Estimated by a model fitted to DFT

* film of Mo3Al2C(110) on nickel(II) sulfide (02-21): surrogate r2SCAN+rVV10 work of separation 3.08 J/m²
* film of V3Sb(100) on titanium diboride (10-12): surrogate r2SCAN+rVV10 work of separation 3.98 J/m²
* film of Pt2Ge(10-11) on silver thiophosphate (100): surrogate r2SCAN+rVV10 (remark: this method failed a lab check: work of separation) work of separation 1.37 J/m²
* film of silver metagermanate (010) on ditellurium pentoxide (001): surrogate r2SCAN+rVV10 work of separation 1.11 J/m²
* film of YCo5(11-21) on Ni2In3(01-11): surrogate r2SCAN+rVV10 work of separation 2.8 J/m²
* Cmce Ga(001) on Fm-3m Co2MnSi(111): surrogate r2SCAN+rVV10 work of separation 3.59 J/m²
* P21/c Co2Al9(001) on P4/nmm BaHCl(001): surrogate r2SCAN+rVV10 (remark: this method failed a lab check: work of separation) work of separation 0.48 J/m²
* film of VRh3(100) on Bi2TeO5(100): surrogate r2SCAN+rVV10 (remark: this method failed a lab check: work of separation) work of separation 2.16 J/m²